None of the values below was calculated or measured; each is a machine-learned estimate of what the named method would yield. Some random noise has been added.

With exchange and correlation described by ML-HSE06, the total binding energy for the Mg3SnV cluster in silicon (remark: all defects neutral) is 5.99 eV.
According to ML-r2SCAN, the relaxed adhesion energy (work per area to split the interface, minimized over which surface keeps the impurity) for the In(101)/TiO2-ended cubic perovskite-type SrTiO3(001) interface with 6.6 N atoms per square nanometre (remark: not checked against measurements) equals about 0.7 J/m2.
Density functional theory with ML-r2SCAN puts the interface segregation energy (lowest-energy interface site minus semiconductor bulk site) for amorphous CaO on Si(001) with Se on the Si sublattice at the interface (remark: an idealized interface; a learned potential made the glass) at about -0.40 eV.
Using ML-HSE06, we find that the binding energy (drop in energy from two distant neutral defects to one neutral pair) for the Nb adatom and one Si atom in place of a host S atom in adjacent positions in the monolayer MoS2 lattice is 1.75 eV.
The defect binding energy (pair and separate parts all uncharged, positive means bound) that ML-HSE06 assigns to a pair of adjacent defects in CdTe (F-43m) comprising Mg occupying one Cd site and the Ag_Cd substitutional defect is 0.5 eV.
For Ti2N(101) (anti-rutile structure) coated with La(111), with F at a coverage of 1.11 ML at the boundary (remark: this method has passed no lab check, and failed one on pairs that react), the relaxed film-substrate work of separation expected from ML-r2SCAN+rVV10 is 1.6 J/m2.
The ML-HSE06 functional places the neutral complex binding energy for Sb substituting for Sc next to a single Cl interstitial in bixbyite Sc2O3 at 4.4 eV.
The ML-HSE06 result for the defect binding energy (pair and separate parts all uncharged, positive means bound) of one Ni atom in place of a host Ge atom with O occupying one Si site as its nearest neighbour in SiGe, ordered as zinc blende (the real alloy is random) is about 1.7 eV.
Result for the nearest-neighbour configuration of vanadium substituting for Si and the Li interstitial in silicon, ML-HSE06 level, binding energy (neutral pair relative to its separate neutral parts, positive if bound): 1.05 eV.
We consider Ru(0001) on Zr-ended ZrB2(0001) (aluminium diboride structure) with H impurities at 1.2e15 cm⁻² between them (remark: this method has passed no lab check, and failed one on pairs that react), for which the ML-r2SCAN+rVV10 relaxed adhesion energy (work per area to split the interface, minimized over which surface keeps the impurity) is 2.8 J/m2.
Modelling Au(001) deposited over O at 14.4 atoms per nm² on NaF(001) (rock salt structure) (remark: this method failed a lab check: a work of adhesion's change between two substrates) with ML-r2SCAN+rVV10, one finds that the work of separation after relaxation is 0.38 J/m2.
ML-r2SCAN puts the segregation energy (dopant energy at the best interface site minus that inside the semiconductor) for Be substituting for Si at an interface site in the LaGe (relaxed from COD 7222537)/Si(001) stack (remark: an idealized interface) at -1.5 eV.
In the ML-r2SCAN description of interstitial S at the Pt2Si/SiGe(110) interface (remark: an idealized interface), the minimum segregation energy (interface minus semiconductor interior, at the most favourable site) is -1.41 eV.
